Estimates, from a fitted model

# ML-estimated bulk modulus B [GPa]; ML-estimated thermal conductivity [W/m·K]; ML-estimated mean atomic volume [Å³]; ML-estimated ΔH_f [eV per atom]; ML-estimated shear modulus G [gigapascals]
Ce4Ni3O10, 164, 4.39, 12.03, -2.87, 65
Mg2.7Mn0.3Bi2, 38.9, 1.52, 27.9, -0.29, 17.9
IrC, 311, 53, 10.64, 0.21, 137
N3Cl, 7.1, 2.60, 18.49, 0.56, 4.35
Pt3Mg2O8 (Pmn21), 167, 12.7, 11.12, -1.37, 68
GdPRuO5, 111, 3.16, 12.42, -2.61, 54
POBr, 11.0, 2.93, 24.0, -1.07, 7.8
CrOI, 30.2, 5.8, 20.4, -1.49, 23.3
CrSnTe3, 33.2, 1.20, 28.8, -0.31, 16.6
Nd2MgSi2, 72, 8.6, 23.4, -0.74, 52
ErPd4Ga (P6/mmm, no. 191), 145, 21.5, 16.46, -0.81, 51
Sm3BCl3, 52, 5.8, 24.4, -1.76, 27.1
CaGeCl6 (R-3), 13.6, 1.33, 26.6, -1.66, 8.9
Mn0.42Fe0.58, 124, 14.6, 12.22, -0.03, 73
Ca2B4Ru5, 181, 12.1, 13.72, -0.36, 79
GeTe3P, 32.0, 1.02, 28.8, -0.06, 15.0